- LaZrF7 in P21: ML-r2SCAN with spin–orbit coupling CB spin-splitting coefficient α 0.0960 eV Å
- ordered inverse spinel Mg2SnO4 in P4122: ML-r2SCAN with spin–orbit coupling CB spin-splitting coefficient α 0.0554 eV Å
- orthorhombic Li2PtP2O7 in Imma: ML-r2SCAN with spin–orbit coupling CB spin-splitting coefficient α 0.0000 eV Å
- Ba3Zr5Te3O19 in Pm: ML-r2SCAN with spin–orbit coupling CB spin-splitting coefficient α 0.1282 eV Å
- monoclinic Rb2Li2ThS4 in C2/m: ML-r2SCAN with spin–orbit coupling CB spin-splitting coefficient α 0.0000 eV Å
- orthorhombic Er2ZrO5 in Pnma: ML-r2SCAN with spin–orbit coupling CB spin-splitting coefficient α 0.0000 eV Å
- tetragonal FeSb4Cl2 in I4/m: ML-r2SCAN with spin–orbit coupling CB spin-splitting coefficient α 0.0000 eV Å
- orthorhombic ordered NdSe0.5S2.5 in Cmcm: ML-r2SCAN with spin–orbit coupling CB spin-splitting coefficient α 0.0000 eV Å
- orthorhombic YAgSnTe3 in Pnma: ML-r2SCAN with spin–orbit coupling CB spin-splitting coefficient α 0.0000 eV Å
- Mn2Tl3Bi9Pt2I24 in P-3m1: ML-r2SCAN with spin–orbit coupling CB spin-splitting coefficient α 0.0000 eV Å
- monoclinic SrLu2Sc2MoO10 in Cc: ML-r2SCAN with spin–orbit coupling CB spin-splitting coefficient α 0.0812 eV Å
- Ba10Sr15Ge10As18P12 in Pmmm: ML-r2SCAN with spin–orbit coupling CB spin-splitting coefficient α 0.0000 eV Å
- monoclinic ordered Na0.5Li0.5CaYS3 in C2/c: ML-r2SCAN with spin–orbit coupling CB spin-splitting coefficient α 0.0000 eV Å
- monoclinic Cu2ThBr8 in C2/m: ML-r2SCAN with spin–orbit coupling CB spin-splitting coefficient α 0.0000 eV Å
- K4Mo5O17 in P-1: ML-r2SCAN with spin–orbit coupling CB spin-splitting coefficient α 0.0000 eV Å
- tetragonal Zn5In2S8 in I-4m2: ML-r2SCAN with spin–orbit coupling CB spin-splitting coefficient α 0.0580 eV Å